Estimates for ideal, clean interfaces

Pnma LaYO3(100) on Pnma LaLuO3(100) / surrogate r2SCAN+rVV10 / work of separation: 2.74 J/m²
ZrC(100) (Fm-3m) on an In(110) (I4/mmm) substrate / surrogate r2SCAN+rVV10 / work of separation: 1.67 J/m²